Machine-learning estimates, not calculations

1. monoclinic HfO2, In on Hf's site next to a vacancy of Hf: estimated HSE06 (remark: shallow levels aren't counted) transition level above valence band (-1/-3) 2.12 eV